Properties predicted by machine learning (not simulated directly).

formula, space group, functional, remark, estimated energy band gap [eV]
Al4SSn2Te7, "P1, #1", ML-HSE06 with spin-orbit coupling, -, 1.58
As8Se7, "P-3m1, #164", ML-DFT-HSE06, -, 0.17
Mo2O14W, "C2, #5", ML-HSE06+D3, -, 3.46
Ga5Ge3IrO15, "P21/m, #11", ML-HSEsol, -, 2.22
CaCl4Mn, "P2/m, #10", ML-DFT-HSE06, -, 5.30
Hf2N42Nd3Pr3Si16W6, "P1, #1", ML-DFT-HSE06, 4f levels left out, 2.83
B4Bi2CaO10, "P-1, #2", ML-DFT-HSE06, -, 4.90
Cs2NaNiBr6, P-3m1, ML-DFT-HSE06, -, 0.00
S3Sr2Ta, "P21/m, #11", ML-DFT-HSE06, -, 0.04
Ag2Br9Fe2I3, "P1, #1", ML-DFT-HSE06, -, 0.98
Ag4GaTm3Te4Se4, P1, ML-GW (G0W0 from r²SCAN), 4f levels left out, 1.83
Cl2Cu3O8PbSn2, "Ibam, #72", ML-DFT-HSE06, -, 2.36